- ZnAgTe2Se2 (P-3m1): ML-r²SCAN+D4 estimated band gap 0.00 eV
- PbAc9Ge2Se8 (P4/nmm): ML-DFT-r2SCAN estimated band gap 0.00 eV